Compound  Symmetry  System  Method  Remark  Charge-state transition level (0/-) referenced to the VBM [eV]
PbTe  Fm-3m  Ga_Pb  ML-HSE06  further charges may be stable  0.34
AgGe2AsS6  C2/c  S_Ag  ML-r²SCAN with HSE06 band edges  further charges may be stable  0.89
YTaO4  I41/a  Si_Ta  ML-HSE06  further charges may be stable  0.99
GdCuFS  P4/nmm  Mg_Gd  ML-HSE06  further charges may be stable  0.11
Sr2GaAlSe5  Cmc21  N_Se  ML-DD-RSH-CAM  further charges may be stable  1.38
Na4GeO4  P-1  Ni_Ge  ML-HSE06  further charges may be stable  2.05
SmOCl  P4/nmm  interstitial O  ML-r²SCAN with HSE06 band edges  further charges may be stable; 4f levels left out  3.28
ordered In0.5Ga0.5P  R3m  Mg_In  ML-DD-RSH-CAM  further charges may be stable  0.03
ZnSiAs2  I-42d  Ni on Zn's site  ML-HSE06  further charges may be stable  0.85
columbite-type MgNb2O6  -  W_Nb  ML-r²SCAN with HSE06 band edges  further charges may be stable  4.52
ordered Ca0.25Sr0.75F2  Pm-3m  O_F  ML-r²SCAN with HSE06 band edges  further charges may be stable  4.39
Ra(NO3)2  Pa-3  C_O  ML-HSE06  further charges may be stable  4.19
Y3CuGeS7  P63  F_S  ML-DD-RSH-CAM  further charges may be stable  2.19
Y2W3O12  Pbcn  Zr_Y  ML-HSE06  further charges may be stable  5.96
Pb3GeO5  P21  Sn_Ge  ML-r²SCAN with HSE06 band edges  further charges may be stable  2.97
BaCa5Te6  C2/m  K on Ba's site  ML-DD-RSH-CAM  further charges may be stable  0.10